Output of a DFT surrogate for materials that may not exist (not calculations):

| Crystal | Symmetry | Case | Method | Remark | (0/1−) thermodynamic transition level above the valence band edge [eV] |
|---|---|---|---|---|---|
| monoclinic Ag$_{3}$SbSe$_{3}$ | P2$_{1}$/c, No. 14 | Se vacancy | ML-DFT-HSE06 | further charges may be stable | 1.33 |